| formula | method | remark | Schottky barrier Φn [eV] |
|---|---|---|---|
| Ti2AlC (0001) contact to t-HfO2 (101) | ML-r²SCAN+rVV10 with HSE06 band edges | this method failed a lab check | 1.4 |
| Fe2B (101) contact to CaO (100) | ML-r²SCAN+rVV10 with HSE06 band edges | this method failed a lab check | 2.1 |
| TiAl3 (001) contact to rhombohedral Al2O3 (0001) | ML-r²SCAN+rVV10 with HSE06 band edges | this method failed a lab check | 3.8 |
| Sb (0001) contact to Ge2Sb2Te5 (0001) | ML-r²SCAN+rVV10 with HSE06 band edges | this method failed a lab check | 0.0 |
| Pm-3m TbHg(111) on Pbcn CaB2O4(101) | ML-r²SCAN+rVV10 with HSE06 band edges | this method failed a lab check; 4f levels left out | 1.6 |
| HfRu (110) contact to BiCuS2 (100) | ML-r²SCAN+rVV10 with HSE06 band edges | this method failed a lab check | 0.3 |
| Pd13Te3 (100) contact to BaSb2O6 (10-11) | ML-r²SCAN+rVV10 with HSE06 band edges | this method failed a lab check | 1.3 |
| ZrTe3 (001) contact to cubic C (100), fit 4 | ML-r²SCAN+rVV10 with HSE06 band edges | this method failed a lab check | 4.0 |
| TbZn (110) contact to InSe (0001) [P6_3/mmc] | ML-r²SCAN+rVV10 with HSE06 band edges | this method failed a lab check; 4f levels left out | 0.6 |
| ZrSi2 (010) contact to tetragonal Nd2O2Se (103) | ML-r²SCAN+rVV10 with HSE06 band edges | this method failed a lab check; 4f levels left out | 0.7 |
| Pm-3m YMg(110) on P63/mmc MoS2(0001) | ML-r²SCAN+rVV10 with HSE06 band edges | this method failed a lab check | 0.5 |
| LuS (100) contact to HoN (100) | ML-r²SCAN+rVV10 with HSE06 band edges | this method failed a lab check; 4f levels left out | -0.4 |
| P6/mmm HfB2(11-20) on I4/mmm SnF4(001) | ML-r²SCAN+rVV10 with HSE06 band edges | this method failed a lab check | 0.1 |
| TaP (001) contact to CdZnTe2 (100) [zincblende (110)] | ML-r²SCAN+rVV10 with HSE06 band edges | this method failed a lab check | 0.5 |
| ScSi (111) contact to CdCN2 (01-12) | ML-r²SCAN+rVV10 with HSE06 band edges | this method failed a lab check | 1.7 |
| Fe (100) contact to Y3TaO7 (010), fit 2 | ML-r²SCAN+rVV10 with HSE06 band edges | this method failed a lab check | 1.4 |